{"compound": "SnPdGa3", "space_group": "Cmcm", "system": "neutral Sn vacancy, Sn-rich", "method": "ML-r2SCAN", "formation energy [eV]": 0.89}